Estimates from a network trained on simulations for materials that may not exist.

formula & symmetry & system & method & remark & result \\
\hline
a-Si20.9Ge7Ga5.2Ba1.7O65.2 & - & - & ML-r2SCAN+rVV10 & a learned potential made the glass & Young's modulus 58 GPa \\
trigonal strontium silver silicide (SrAgSi) & P3_121 & neutral missing strontium atom, μ_Sr at the Sr-rich limit & ML-DFT (r2SCAN) & - & formation energy 3.0 eV \\
Y12Hf15N28 & R-3m & - & ML-DFT (r2SCAN) & - & formation energy -2.0 eV/atom \\
a-Ge24.1Hf7Ti1.3Bi1O66.5 & - & - & ML-r2SCAN with HSE06's shift & a learned potential made the glass; this method failed a lab check & estimated Tauc gap 4.8 eV \\
Pa3S & I-4 & (110) surface & an ML model of the study of adsorption in HSE06+D4 (starting from r2SCAN's structures) & - & adsorption energy of S by HSE06+D4 -3.2 eV \\
ScRh–GaSb (100) interface & - & - & ML-r2SCAN with HSE06 band edges & this method failed a lab check & electron barrier 0.3 eV \\
rhombohedral AgAuBi6 intermetallic & R-3 & - & ML-r2SCAN+rVV10 & - & formation energy 0.1 eV/atom \\
bilayer of SbBr3 & - & - & ML-r2SCAN+rVV10 & this method failed a lab check & work of separation 0.19 J/m² \\
a-TaBN (atomic ratio Ta:B:N = 30:12:58) & - & - & ML-DFT (r2SCAN) & a learned potential made the glass & formation energy -1.1 eV/atom \\
tetragonal magnesium indium sulfide & I-4 & neutral missing sulfur atom, μ_S at the S-rich limit & ML-DFT (r2SCAN) & - & formation energy 2.5 eV \\
cubic gallium indium selenide (Ga3InSe) & Pm-3m & neutral missing indium atom, μ_In at the In-rich limit & ML-DFT (r2SCAN) & - & formation energy 0.1 eV \\
a-Zn24.1W13O63 & - & - & ML-r2SCAN+rVV10 & a learned potential made the glass & density 6.0 g/cm³ \\
monolayer Sb2Te3/HfN (100) & - & - & ML-r2SCAN+rVV10 with HSE06 band edges & this method failed a lab check & electron barrier -0.4 eV \\
CaLaOsO6 & P-31c & - & ML-hybrid DFT (HSE06) & - & estimated band gap 1.0 eV \\
triclinic barium mercury thorium sulfide (Ba2HgThS5) & P-1 & (1-11) facet, from the bulk band edges & ML-r2SCAN+rVV10 & - & ionization energy 5.6 eV \\
a-Ba2Ta2O7–Ge interface & - & - & ML-r2SCAN with hybrid band edges & a learned potential made the glass; this method failed a lab check & electron barrier 2.6 eV \\